Estimates for ideal, clean interfaces

Task: estimate the ML-r2SCAN+rVV10 result for zinc-blende BN(110) covered by DyH$_2$(110) (remark: this method failed a lab check: work of separation).
Answer: interfacial work of separation 1.7 J/m²

Q: What does ML-r2SCAN+rVV10 give for BeTe(110) covered by Co$_2$FeSi(111) (remark: this method failed a lab check: work of separation)?
A: The interfacial work of separation is 1.92 J/m².

Task: estimate the ML-r2SCAN+rVV10 result for WSi$_2$(110) covered by IrO$_2$(101).
Answer: interfacial work of separation 3.51 J/m²

Q: What does ML-r2SCAN+rVV10 give for Pmc21 AlInN2(100) [wurtzite (11-20)] on Pnma CaSnO3(010)?
A: The interfacial work of separation is 3.14 J/m².

Task: estimate the ML-r2SCAN+rVV10 result for K$_2$O(110) covered by ThSe$_2$(100).
Answer: interfacial work of separation 0.45 J/m²

Task: estimate the ML-r2SCAN+rVV10 result for RuP$_2$(010) covered by Sr$_2$Ru$_3$O$_{10}$(100) (remark: this method failed a lab check: work of separation).
Answer: interfacial work of separation 0.52 J/m²

Q: What does ML-r2SCAN+rVV10 give for RbHoO$_2$(0001) covered by TaS$_2$(0001) (remark: this method failed a lab check: work of separation)?
A: The interfacial work of separation is 0.6 J/m².

Task: estimate the ML-r2SCAN+rVV10 result for LaOF(100) covered by TiSi$_2$(001) (Fddd) (remark: this method failed a lab check: work of separation).
Answer: interfacial work of separation 1.4 J/m²

Q: What does ML-r2SCAN+rVV10 give for AlInN$_2$(010) [wurtzite (10-10)] covered by ZnO(0001)A?
A: The interfacial work of separation is 2.48 J/m².

Task: estimate the ML-r2SCAN+rVV10 result for CuInSe$_2$(110) covered by LaScO$_3$(100).
Answer: interfacial work of separation 1.11 J/m²

Task: estimate the ML-r2SCAN+rVV10 result for ThSiO$_4$(110) covered by monoclinic MoTe$_2$(001) (remark: this method failed a lab check: work of separation).
Answer: interfacial work of separation 0.31 J/m²

Task: estimate the ML-r2SCAN+rVV10 result for P42/mnm TiO2(100) on P-43m Cu3VS4(110).
Answer: interfacial work of separation 0.68 J/m²

Q: What does ML-r2SCAN+rVV10 give for La$_2$O$_2$Te(101) covered by ZrGe(001) (remark: this method failed a lab check: work of separation)?
A: The interfacial work of separation is 1 J/m².

Task: estimate the ML-r2SCAN+rVV10 result for Sb$_2$Te$_3$(0001) covered by RuB$_2$(001) (remark: this method failed a lab check: work of separation).
Answer: interfacial work of separation 1.37 J/m²

Q: What does ML-r2SCAN+rVV10 give for SrSnO$_3$(001) covered by Li$_2$S(110)?
A: The interfacial work of separation is 1.37 J/m².

Task: estimate the ML-r2SCAN+rVV10 result for MnPt(110) covered by Zr$_5$Te$_4$(100).
Answer: interfacial work of separation 1.76 J/m²